Every entry in this file is a machine-learned estimate of what the listed functional would return, not a calculated or measured result. Some random noise has been added.

For the S-Au pair (Sᵢ–Auᵢ) in HfSiO₄ (hafnium orthosilicate) (I4₁/amd, #141), ML-HSE06 gives the binding energy (positive if they attract) (between neutral defects) as about 1.5 eV.
The ML-HSE06 functional places the association energy for neutral defects (isolated defects minus complex) for Cl_{i}-Au_{Ga} in gallium phosphide at 0.63 eV.
System: a Si–Na defect pair (Si_{O}–Na_{i}) in wurtzite zinc(II) oxide; functional: ML-HSE06; pair binding energy for neutral defects (isolated defects minus complex): about 0.8 eV.
If ML-HSE06 is used for interstitial Na paired with H incorporated on the O sublattice (Na_i–H_O) in fluorite ceria, the resulting binding energy (neutral pair from neutral constituents, positive if bound) is 2.29 eV.
In this work, the association energy (neutral pair from neutral constituents, > 0 is attractive) for N on O's site next to interstitial Hf in bixbyite In2O3 (Ia-3) at the ML-HSE06 level is about 3.30 eV.
The ML-HSE06 result for the Eb (neutral defects, energy cost of separating the pair) of H on O's site next to interstitial O in HfZrO4 (Pc, an ordered alloy) is 3.4 eV.
For a defect pair in 1L WS₂ with a single N adatom next to the Nb adatom, the defect-pair binding energy (all species neutral, positive for attraction) at the ML-HSE06 level of theory is 4.93 eV.
The ML-HSE06 value of the binding energy (positive if they attract) (between neutral defects) for S incorporated on the O sublattice adjacent to the Cu interstitial in B4 ZnO is 0.4 eV.
The ML-HSE06 prediction for the neutral-state binding energy of an added Hf atom on top of the layer next to the Pd adatom in 1L WS₂ is 1.6 eV.
In the ML-HSE06 description of a single vanadium adatom paired with the Zr adatom at nearest-neighbour distance in 1L MoS₂, the binding energy (drop in energy from two distant neutral defects to one neutral pair) is about 2.8 eV.
Turning to Pt on Al's site next to interstitial vanadium in wurtzite AlN (P63mc), the ML-HSE06 Eb (neutral pair from neutral constituents, > 0 is attractive) amounts to 4.29 eV.
In ML-HSE06, the binding energy (positive if they attract) (between neutral defects) associated with Zr on Zn's site next to interstitial Nb in zinc-blende ZnSe (F-43m) is about 1.8 eV.
If you need the complex binding energy for neutral defects (positive = bound) for a defect pair of beryllium replacing strontium and phosphorus replacing titanium in tetragonal SrTiO₃ (No. 140), ML-HSE06 gives about 1.3 eV.
The ML-HSE06 functional places the Eb (positive if bound) for neutral defects for F incorporated on the O sublattice neighboring Sr incorporated on the Mg sublattice (FO–SrMg) in magnesia at about 0.9 eV.
If ML-HSE06 is used for a S_i-Co_i pair in zircon-type ZrSiO4, the resulting complex binding energy (neutral pair from neutral constituents, positive means attraction) is 4.03 eV.
Modelling a complex of As at the O position and S at the O position in tetragonal zirconium orthosilicate (I41/amd) with ML-HSE06, one finds that the binding energy E_b for neutral pair from neutral constituents (positive if bound) is -0.3 eV.
Here the binding energy (positive if they attract) (between neutral defects) for an Y-for-Hf substitution adjacent to N at an interstitial site in ordered Hf0.5Zr0.5O2 (#7, an ordered alloy) is given by ML-HSE06 as about 1.9 eV.
